Machine-learning estimates for materials that may not exist (not simulated directly)

Calculations on an amorphous SiO2–HfO2 dielectric stack whose samarium oxide interlayer contains 3.6×10¹⁴ cations per square centimetre with ML-r2SCAN (remark: a learned potential made the glass; this method failed a lab check; the HfO2 is largely crystalline) yield a threshold-voltage change (ΔVTH) of -0.492 V.

With ML-r2SCAN, we obtain for amorphous SiO2/HfO2 with an oxide layer of 50% La and 50% Sc, at 3.6×10¹⁴ cations/cm² (remark: a learned potential made the glass; this method failed a lab check; the HfO2 is largely crystalline) a threshold-voltage change (ΔVTH) of -0.418 V.

With ML-r2SCAN, we obtain for a stack with a mixed oxide of praseodymium (75%) and sodium (25%) between amorphous SiO2 and amorphous HfO2 (remark: a learned potential made the glass; this method failed a lab check; the HfO2 is largely crystalline) a threshold-voltage change (ΔVTH) of -0.948 V.

With ML-r2SCAN, we obtain for a stack with a mixed oxide of actinium (75%) and calcium (25%) between amorphous SiO2 and amorphous HfO2 (remark: a learned potential made the glass; this method failed a lab check; the HfO2 is largely crystalline) a threshold-voltage change (ΔVTH) of -0.688 V.